# A fitted model's guesses for materials that may not exist (not first-principles results)

BaCu2SiTe2Se2 (space group C2), hydrogen in an interstitial position / an ML model of the study of a defect (r²SCAN+rVV10, against HSE06's band edges) (remark: further charges may be stable) / defect formation energy for a midgap Fermi level, minimized over the allowed atomic chemical potentials 1.27 eV